Estimates, from a fitted model

Columns: ML-estimated zero-frequency dielectric constant; ML-estimated Knoop hardness [GPa]; ML-estimated melting point [K]; ML-estimated Young's modulus [gigapascals]; ML-estimated band gap [electron-volts]
MgTi2S5 (magnesium titanium sulfide) | 26.3 2.6 1424 83 0.9
GeTiO3 | 26.0 6.3 1183 81 2.3
MgO3H4 | 6.8 2.6 761 70 6.8
Ba4GdB3O10 | 11.8 5.1 1784 87 5.4
Zn2Si (zinc silicide) | 20.3 6.0 991 125 0.9
Na3ZrO3 (sodium zirconium oxide) | 9.6 3.2 1380 79 4.0
Sc2MnCuO6 (scandium manganese copper oxide) | 20.1 11 1734 200 1.6
Lu2Cu2Cl5 | 8.0 2.1 912 41.1 2.6
Ba2NbIn0.25Bi0.75La0.036O6.05 | 74 5.7 1815 141 3.0
K2Al2Si3H4O12 | 5.7 5.1 1153 77 7.0
Rb2SbVO6 (Pnma, no. 62) | 8.6 2.9 1175 55 3.1
C0.95O0.05 | 5.7 35 1715 191 1.9
Nd4Co3S10 (neodymium cobalt sulfide) | 21.5 3.5 1478 98 0.8
Sr2DyNbLa0.0178Eu0.0002O6.04 | 29.1 7.4 2660 186 3.9
Li3SbB0.0543Ga0.0047O4.089 (P2/c, no. 13) | 10.6 3.9 1553 136 4.7
SrTi0.998Cr0.002O3 | 304 9 2331 275 3.2